Estimates from a network trained on simulations (not first-principles results):

According to ML-r2SCAN with HSE06 band edges, a Zr atom occupying a Zn lattice site (Zr(Zn)) in Li6O4Zn (space group Cmcm) (in the growth that favours it most) (remark: further charges may be stable) has a defect formation energy ΔHD,q (q = +2, EF = EV) of -4.02 eV.
At the ML-r2SCAN with HSE06 band edges level, P on Se's site in MgSe (space group Fm-3m) (in the growth that favours it most) (remark: further charges may be stable) shows a defect formation energy ΔHD,q (q = +2, EF = EV) of 0.55 eV.
According to ML-r2SCAN with HSE06 band edges, interstitial Bi in Bi3Fe5O12 (space group Ia-3d) (in the growth that favours it most) (remark: further charges may be stable) has a defect formation energy ΔHD,q (q = +2, EF = EV) of 1.41 eV.
At the ML-r2SCAN with HSE06 band edges level, a vacancy on the N sublattice (V(N)) in LaN6Y5 (space group C2/m) (in the growth that favours it most) (remark: further charges may be stable) shows a defect formation energy ΔHD,q (q = +2, EF = EV) of -1.95 eV.
According to ML-r2SCAN with HSE06 band edges, a Nb atom occupying a W lattice site (Nb(W)) in ordered W0.5Mo0.5O3 (space group Amm2) (in the growth that favours it most) (remark: further charges may be stable) has a defect formation energy ΔHD,q (q = +2, EF = EV) of -0.12 eV.
According to ML-r2SCAN+rVV10 with HSE06 band edges, a vacancy on the Te sublattice (V(Te)) in HoLi2Te4Y (space group P2/m) (in the growth that favours it most) (remark: further charges may be stable) has a defect formation energy ΔHD,q (q = +2, EF = EV) of -0.46 eV.
At the ML-r2SCAN+rVV10 with HSE06 band edges level, a vacancy on the Ge sublattice (V(Ge)) in Cu4GeS4 (space group P2_1/c) (in the growth that favours it most) (remark: further charges may be stable) shows a defect formation energy ΔHD,q (q = +2, EF = EV) of 2.54 eV.
At the ML-r2SCAN with HSE06 band edges level, a Mg atom occupying a Lu lattice site (Mg(Lu)) in lutetium niobate (LuNbO4) (space group P2/c) (in the growth that favours it most) (remark: further charges may be stable) shows a defect formation energy ΔHD,q (q = +2, EF = EV) of 0.96 eV.
According to ML-r2SCAN with HSE06 band edges, a S atom occupying a F lattice site (S(F)) in F5GaSr (space group P2_12_12_1) (in the growth that favours it most) (remark: further charges may be stable) has a defect formation energy ΔHD,q (q = +2, EF = EV) of -3.49 eV.
According to ML-r2SCAN with HSE06 band edges, a Zr atom occupying a Cu lattice site (Zr(Cu)) in AlCu2GaSe4 (space group I-42m) (in the growth that favours it most) (remark: further charges may be stable) has a defect formation energy ΔHD,q (q = +2, EF = EV) of 1.73 eV.
At the ML-r2SCAN+rVV10 with HSE06 band edges level, a Cr atom occupying a Cd lattice site (Cr(Cd)) in ordered CdTe0.5S0.5 (space group P3m1) (in the growth that favours it most) (remark: further charges may be stable) shows a defect formation energy ΔHD,q (q = +2, EF = EV) of 1.15 eV.
According to ML-r2SCAN+rVV10 with HSE06 band edges, a Sr atom occupying a Mg lattice site (Sr(Mg)) in chalcopyrite GeMgSb2 (in the growth that favours it most) (remark: further charges may be stable) has a defect formation energy ΔHD,q (q = +2, EF = EV) of 2.31 eV.